# Output of a DFT surrogate for materials that may not exist (not simulated directly)

* Th2FeAl10 intermetallic in Pbam, no. 55: ML-r²SCAN rms electron group velocity at EF 3.64 ×10⁵ m/s
* Y8Sc3Ti3 intermetallic in Cmm2, no. 35: ML-r²SCAN interband imaginary permittivity ε″ at 1.25 eV 28.6
* NiAgGaSn intermetallic in F-43m, no. 216: ML-r²SCAN rms electron group velocity at EF 9.3 ×10⁵ m/s
* Ca2ZnWS3O3 in P4/nbm: ML-r2SCAN shifted to the HSE06 gap index of refraction at 589 nm for light polarized perpendicular to the c-axis 2.76
* francium magnesium antimonide (FrMgSb) in P213, no. 198: ML-r²SCAN cell volume per atom 40.3 A^3/atom
* H37C24N5O5 in P-1, no. 2: ML-r2SCAN + spin-orbit coupling linear-in-k valence-band spin-splitting parameter 0.0000 eV Å
* TaMnRuSn intermetallic in F-43m, no. 216: ML-r²SCAN ε1 at 633 nm 26.0
* Na2WO4 in Fddd, O vacancy, in the growth that favours it most: ML-r2SCAN with HSE06 band edges (remark: further charges may be stable) E_f(q = +2, EF = E_VBM) -4.12 eV